ML-r²SCAN with HSE06 band edges predicts that the Rh2Ge–ZnTe(001) interface (remark: this method failed a lab check) has a Schottky barrier Φn of 1.38 eV. ML-r²SCAN with HSE06 band edges predicts that the YGa6–diamond(111) interface (remark: this method failed a lab check) has a Schottky barrier Φn of 4.28 eV. ML-r²SCAN with HSE06 band edges gives the Sr5Ge3–InAlAs2(110) interface (remark: this method failed a lab check) a Schottky barrier Φn of 0.47 eV. ML-r²SCAN with HSE06 band edges gives the Ni3Sb–AlGaAs2(110) interface (remark: this method failed a lab check) a Schottky barrier Φn of 0.88 eV.